Machine-learning estimates for possibly hypothetical materials

Calculations on the (010) surface of Fr5Sr3NiSb3 in Pmn21 with ML-r2SCAN+rVV10 yield an ionization potential (IP) of 1.9 eV. With ML-r2SCAN+rVV10, we obtain for Ag$_2$InBiTe$_4$ in I$\bar{4}$, tetragonal (T = 300 K) an isotopically pure lattice thermal conductivity of 0.6 W m-1 K-1. Calculations on Gd$_6$Sc$_6$Ga$_8$Rh$_3$ in P6$_3$/m, hexagonal with ML-r2SCAN yield a formation energy from the elements of -0.7 eV per atom. With ML-r2SCAN, we obtain for BaCu3InS4 in Ama2 a static ε$_r$ of 13. With ML-r2SCAN, we obtain for Li$_3$VSe$_3$S in Cm, monoclinic a shear modulus of elasticity of 7 GPa. With ML-r2SCAN with hybrid band edges, we obtain for amorphous Si0.8Sc0.2O1.9 on monolayer WSe2 (remark: a learned potential made the glass; this method failed a lab check) a ΔE$_c$ (barrier for electrons) of 2.1 eV. Calculations on V$_3$Ge/BeTe(110) with ML-r2SCAN yield a specific interface energy γ$_i$ of 1.2 J/m^2. Calculations on Ag(001) on SiO2(110) (rutile structure) with ML-r2SCAN+rVV10 (remark: this method failed a lab check) yield a separation work of 0.8 J/m^2. With ML-RPBE, we obtain for the (001) surface of Mg3RhAl3 in Pnma a ΔE$_{ads}$(CO) at the RPBE level of -0.6 eV. With ML-r2SCAN, we obtain for a (01$\bar{1}$5)-oriented Ti$_7$B$_{10}$N$_2$ surface in R$\bar{3}$m, rhombohedral a surface energy per unit area of 3.1 J/m^2. Calculations on AlAs0.375Sb0.625/MgSe on InP(001) with ML-HSE06 with spin–orbit coupling (remark: this method failed a lab check) yield a CBO (MgSe relative to AlAs$_{0.375}$Sb$_{0.625}$) of -0.1 eV. With ML-r2SCAN, we obtain for LuMg$_8$Zr$_2$Ti$_6$ in R3m, rhombohedral an estimated E$_g$ of 0.0 eV. With an ML model of a dielectric-dependent hybrid with spin–orbit coupling, we obtain for β-Al0.75Ga1.25O3/β-Al0.75In0.25GaO3 on β-Al1.25Ga0.75O3(001) (remark: this method failed a lab check) a VBO (β-Al$_{0.75}$Ga$_{1.25}$O$_3$ relative to β-Al$_{0.75}$In$_{0.25}$GaO$_3$) of -0.1 eV. Calculations on a (101)-oriented RhUS$_3$ surface in Pnma, orthorhombic with ML-r2SCAN+rVV10 yield a surface energy per unit area of 0.9 J/m^2. Calculations on In4As2SbSe in P2/m with ML-r2SCAN yield a shear modulus of elasticity of 34 GPa. Calculations on In0.6875Ga0.3125As0.8125P0.1875/In0.75Al0.25As on InP(001) with ML-HSE06 with spin–orbit coupling (remark: this method failed a lab check) yield a CBO (In$_{0.75}$Al$_{0.25}$As relative to In$_{0.6875}$Ga$_{0.3125}$As$_{0.8125}$P$_{0.1875}$) of 0.2 eV. Calculations on a sulfur self-interstitial in Tm$_2$S$_3$ in Pnma, orthorhombic with ML-HSE06 (remark: further charges may be stable; 4f levels left out) yield a (+/0) donor level above the valence band of 0.4 eV. With ML-r2SCAN, we obtain for ZrGe$_2$/ZnO(000$\bar{1}$) a specific interface energy γ$_i$ of -2.6 J/m^2. With ML-r2SCAN+rVV10, we obtain for the NiAl(110)/ML GeSe junction an unrelaxed work of separation W$_{sep}$ of 1.5 J/m^2. Calculations on Sr5Zn4Al in P4/mmm with ML-r2SCAN yield a plasma frequency of 4.5 eV. With ML-r2SCAN+rVV10 with HSE06 band edges, we obtain for GaF$_3$(11$\bar{2}$0) (R$\bar{3}$c) deposited on NaHF$_2$(11$\bar{2}$0) (R$\bar{3}$m), lattice match 2 a VBO (GaF$_3$ relative to NaHF$_2$) of -1.1 eV. Calculations on a Be$_3$Hf gate on a-HfO$_2$ with ML-r2SCAN (remark: a learned potential made the glass; this method failed a lab check) yield an EWF of 3.6 eV. With ML-HSE06, we obtain for K$_3$FeF$_5$ in I422, tetragonal an estimated E$_g$ of 3.8 eV. Calculations on Al$_3$Ga$_4$Ag$_3$S$_{12}$ in P$\bar{4}$3m, cubic (T = 300 K) with ML-r2SCAN yield an isotopically pure lattice thermal conductivity of 1.9 W m-1 K-1.